Surrogate-model predictions

surrogate r²SCAN+rVV10 run on Si-terminated Mo5Si3(110) (W5Si3 structure) covered by Cd(0001) (remark: this method has passed no lab check, and failed one on pairs that react) finished: work of separation = 1.4 J/m2
surrogate r²SCAN+rVV10 run on film of LaCrO3(100) on HfGeTe4(010) finished: work of separation = 0.4 J/m2
surrogate r²SCAN+rVV10 run on film of TaSe3(001) on CuAl(11-2) finished: work of separation = 1.2 J/m2
surrogate r²SCAN+rVV10 run on film of NaYS2(0001) on GdTaO4(010) finished: work of separation = 0.4 J/m2
surrogate r²SCAN+rVV10 run on film of Zn(0001) on hexagonal CdSe(0001)A (remark: this method failed a lab check: work of separation) finished: work of separation = 0.6 J/m2
surrogate r²SCAN+rVV10 run on film of BaMg2As2(0001) on MgBr2(0001) finished: work of separation = 0.2 J/m2
surrogate r²SCAN+rVV10 run on Fddd TiSi2(010) on P63/mmc Co(10-11) finished: work of separation = 3.6 J/m2
surrogate r²SCAN+rVV10 run on film of PbTe(100) on tetragonal BaTiO3(100) finished: work of separation = 0.5 J/m2
surrogate r²SCAN+rVV10 run on film of ZnSiAs2(110) on MoO3(100) finished: work of separation = 0.7 J/m2
surrogate r²SCAN+rVV10 run on film of Ta5Si3(101) on NiGe(001) finished: work of separation = 3.6 J/m2
surrogate r²SCAN+rVV10 run on film of Pd13Te3(100) on KH(100) (remark: this method failed a lab check: work of separation) finished: work of separation = 1.2 J/m2
surrogate r²SCAN+rVV10 run on Cmcm CrB(111) on R-3m KLaTe2(0001) (remark: this method failed a lab check: work of separation) finished: work of separation = 0.5 J/m2
surrogate r²SCAN+rVV10 run on film of MgPSe3(0001) on InN(11-20) finished: work of separation = 0.4 J/m2
surrogate r²SCAN+rVV10 run on Im-3m Na(100) on P-3m1 Ta2C(0001) finished: work of separation = 1.3 J/m2
surrogate r²SCAN+rVV10 run on film of Cr3Si(110) on Ba2ZnAs2(010) (remark: this method failed a lab check: work of separation) finished: work of separation = 1.7 J/m2
surrogate r²SCAN+rVV10 run on I4/mcm V5Si3(100) on P63/mmc Tc(0001) finished: work of separation = 5.2 J/m2